Estimates, from a fitted model

# ML-estimated coefficient of thermal expansion [×10⁻⁶ K⁻¹]; ML-estimated Debye temperature [K]; ML-estimated highest optical phonon frequency [wavenumbers]
PPt8: 10 208 300
Fe0.97Pd0.03Si2.33: 9 708 500
Si2 Sn1 Zr3: 9 432 390
Na3 Ta1 Te4: 33 115 240
Sb0.92As0.08: 13 205 160
Ba9 C1 N7: 16 184 1200
Ba2NiCl2O2: 19 257 520
Si1 Te4 Tl4: 21 103 310
Ti0.61Nb0.39N: 9 709 580
Cs1 O4 Zn1: 26 222 990
Cs1 Li2 Nb1 O4: 23 287 880
N5 Y6 (C2/m): 9 519 430
Ba2NaCl2F3: 28 265 330
EuNO4: 17 319 1300
Ge6 H2 O13: 7.0 483 1800
Mo0.2V0.8: 8 366 280
NaYMo2O8: 12 366 910
C5 Fe1 Ge1 P2 Ti4: 8 651 760
Ag1 Al5 S8: 9 341 520
Zr0.2Pt0.8: 8 266 190
O8 Pt1 S2: 17 307 1200
Cd3 N2: 14 279 470
Ge2 N1 Na1 O6: 19 360 1300
C12 Cd3 N20 Zn3: 14 276 2300
S12 Sc4 Zr3: 11 339 390
AuSi4: 9 368 450
Mo0.1Co0.9C: 9 650 890
Li2 O4 Pr2 Se3: 16 294 610
B1 La3 O3 P2: 11 343 980
Re0.6Fe0.4: 7.5 397 260